Estimates from a network trained on simulations for possibly hypothetical materials (not simulated directly):

Within ML-r²SCAN, Ba6Zr7Sb4Rh7 (R-3m, No. 166) is found to have an ε2^inter(3 eV) of 14.5.
Y6Zn2Ni12Ru5Rh (P4/mmm, No. 123) was studied in ML-r²SCAN, where its ε2^inter(3 eV) equals 15.0.
Within ML-r²SCAN, La4CoZn3 (P4/mmm, No. 123) is found to have an ε2^inter(3 eV) of 9.8.
Within ML-r²SCAN, Ta4Ag6SnGeBi3 (Pmc2_1, No. 26) is found to have an ε2^inter(3 eV) of 16.1.
Within ML-r²SCAN, Ti6Sn2Ca (P-62m, No. 189) is found to have an ε2^inter(3 eV) of 13.0.
Within ML-r²SCAN, LiLaSn2 (Pnma) is found to have an ε2^inter(3 eV) of 16.5.
Within ML-r²SCAN, Y6PSe5 (C2/m, No. 12) is found to have an ε2^inter(3 eV) of 1.89.
Within ML-r²SCAN, Zr15Sc6InRu (P1, No. 1) is found to have an ε2^inter(3 eV) of 14.6.
Within ML-r²SCAN, URhMg (P-62m, No. 189) is found to have an ε2^inter(3 eV) of 15.0.
ThZr3Zn12Rh3 (Pmmm, No. 47) was studied in ML-r²SCAN, where its ε2^inter(3 eV) equals 12.1.
Mg2InBi3 (P2/m, No. 10) was studied in ML-r²SCAN+rVV10, where its ε2^inter(3 eV) equals 13.5.
Within ML-r²SCAN, Mg15Ta5In8Sb4 (Immm, No. 71) is found to have an ε2^inter(3 eV) of 18.8.
Ca3InSn3 (C2/m, No. 12) was studied in ML-r²SCAN, where its ε2^inter(3 eV) equals 15.7.
BaYMgGa (F-43m, No. 216) was studied in ML-r²SCAN, where its ε2^inter(3 eV) equals 8.9.
Within ML-r²SCAN, AlTi2O5 (C2/m, No. 12) is found to have an ε2^inter(3 eV) of 0.395.
Within ML-r²SCAN, IrPtSi2 (Pmc21) is found to have an ε2^inter(3 eV) of 15.7.
Within ML-r²SCAN, Au4CuRh (Fd-3m, No. 227) is found to have an ε2^inter(3 eV) of 9.9.
Within ML-r²SCAN, Ba6Sm6Zn38Rh7 (Fmmm, No. 69) is found to have an ε2^inter(3 eV) of 10.6.
In2GeTe4 (P63/mmc) was studied in ML-r²SCAN+rVV10, where its ε2^inter(3 eV) equals 19.8.
Y5MgIn3 (P6_3/mcm, No. 193) was studied in ML-r²SCAN, where its ε2^inter(3 eV) equals 9.9.
Within ML-r²SCAN, Al2ZnPdPt12 (Cmmm, No. 65) is found to have an ε2^inter(3 eV) of 12.8.
MoFe3B4 (Pm, No. 6) was studied in ML-r²SCAN, where its ε2^inter(3 eV) equals 15.3.
Within ML-r²SCAN, Cr12In3Bi (P2_1/m, No. 11) is found to have an ε2^inter(3 eV) of 18.2.
YFePtAl (R3m, No. 160) was studied in ML-r²SCAN, where its ε2^inter(3 eV) equals 9.3.